Predictions of a model fitted to DFT for materials that may not exist (not first-principles results):

Calculations on Mn3Zn2Fe2Rh2 (P-6c2, #188) with ML-r2SCAN yield a B of 138 GPa.